Output of a DFT surrogate for real and hypothetical materials.

When I4/mmm Ca4Bi2O(001) on P42/nmc ZrO2(001) is calculated with ML-r2SCAN+rVV10 with HSE06 band edges, the valence offset (film less substrate) is 5.11 eV.
When the rhombohedral ScZnAgTe3 (11-20) surface in R3m, no. 160 is calculated with ML-DFT (r2SCAN), the surface energy is 0.38 J/m².
When O-terminated diamond (100) covered by Zr is calculated with ML-DFT (r2SCAN), the interface energy is -6.50 J/m².
When tetragonal BaLaMgO5B in P4bm, no. 100 is calculated with ML-r2SCAN and HSE06, the electronic permittivity is 3.51.
When a-GeSbTe (atomic ratio Ge:Sb:Te = 14:30:56) is calculated with ML-r2SCAN+D3 (remark: a learned potential made the glass), the formation energy is 0.01 eV/atom.
When rhombohedral PtSi2As4 in R3, no. 146 is calculated with ML-hybrid DFT (HSE06), the estimated band gap is 0.91 eV.
When the cubic BiCo6Y12 (100) surface in Im-3, no. 204 is calculated with ML-r2SCAN+rVV10, the surface energy is 1.27 J/m².
When LaAl0.75Sc0.25O3/KTaO3 on Sr0.5Ca0.5Zr0.75Ti0.25O3(001) is calculated with an ML model of a dielectric-dependent hybrid+SOC (remark: this method failed a lab check), the hole barrier from the first layer into the second is 0.06 eV.